Neural-network predictions

Calculations on a neutral Ta vacancy in Li21Mg2Ta5O24 (P1) (Ta-rich) with ML-r²SCAN yield a defect formation energy of 1.52 eV.
With ML-r²SCAN, we obtain for the neutral V<sub>Rh</sub> defect in Fe<sub>7</sub>Rh intermetallic (I4/mmm) (Rh-rich limit) a defect formation energy of 2.62 eV.
With ML-r²SCAN, we obtain for the neutral V<sub>Si</sub> defect in B<sub>6</sub>Cd<sub>3</sub>O<sub>16</sub>Si<sub>2</sub> (P-1) (Si-rich limit) a defect formation energy of 13.70 eV.
With ML-r²SCAN, we obtain for a neutral Sc vacancy in La2ThScNi4 (P21/m) (Sc-rich) a defect formation energy of 2.52 eV.
Calculations on the neutral V<sub>S</sub> defect in titanium tin sulfide (TiSn<sub>2</sub>S<sub>4</sub>) (P4<sub>2</sub>/mbc) (S-rich limit) with ML-r²SCAN yield a defect formation energy of 1.93 eV.
Calculations on the neutral V<sub>O</sub> defect in hafnium palladium lead oxide (HfPd<sub>2</sub>PbO<sub>8</sub>) (P2/c) (O-rich limit) with ML-r2SCANh yield a defect formation energy of 1.69 eV.
With ML-r²SCAN, we obtain for a neutral Ba vacancy in NiBaSi2 (P21/m) (Ba-rich) a defect formation energy of 3.04 eV.
Calculations on the neutral V<sub>Te</sub> defect in beryllium zinc telluride (BeZn<sub>2</sub>Te<sub>3</sub>) (Pmma) (Te-rich limit) with ML-r2SCAN+rVV10 yield a defect formation energy of 3.25 eV.